Machine-learning estimates, not calculations

Task: estimate the ML-r2SCAN result for the interstitial Ru atom [+4] in HfSiO4 [I41/amd] (zircon-type).
Answer: rate-limiting migration barrier 1.45 eV

Task: estimate the estimated r2SCAN result for interstitial Mn atoms, q = +4 in GaN (wurtzite).
Answer: diffusion barrier 2 eV

Task: estimate the ML-estimated r2SCAN result for Au migration by the interstitial mechanism in Si2N2O [Cmc21] (orthorhombic, charge 0).
Answer: migration energy 0.53 eV

Q: What does ML-estimated r2SCAN give for Cd migration by the interstitial mechanism in ZrO2 [P42/nmc] (tetragonal, charge +2)?
A: The migration enthalpy is 1.76 eV.

Task: estimate the estimated HSE06 result for Nb atom at an interstitial site, q = +1 in SiGe [F-43m] (ordered zinc-blende).
Answer: rate-limiting migration barrier 1.86 eV

Task: estimate the surrogate r2SCAN result for the Fe interstitial carrying total charge +3 in YOF [R-3m] (rhombohedral).
Answer: migration barrier 2.19 eV

Q: What does ML-estimated r2SCAN give for Bi atom at an interstitial site in charge state 0 in HfO2 (monoclinic)?
A: The activation energy for migration is 1.95 eV.

Q: What does estimated HSE06 give for Zr interstitial carrying total charge +4 in GaAs [F-43m] (zinc-blende)?
A: The diffusion barrier is 2.12 eV.

Task: estimate the estimated r2SCAN result for Mg migration by the vacancy mechanism in TiC [Fm-3m] (rock-salt, on C's site, paired with a vacancy of C).
Answer: diffusion barrier 4.72 eV

Q: What does surrogate HSE06 give for As on interstitial sites in charge state +1 in garnet Y3Al5O12?
A: The long-range migration barrier is 0.82 eV.

Q: What does ML-estimated HSE06 give for interstitial germanium diffusion in ZnS [F-43m] (zinc-blende, charge +4)?
A: The migration barrier is 1.82 eV.

Q: What does ML-estimated r2SCAN give for Nb migration by the vacancy mechanism in MgO [Fm-3m] (rock-salt, on Mg's site, paired with a vacancy of Mg, charge +1)?
A: The migration barrier is 3.53 eV.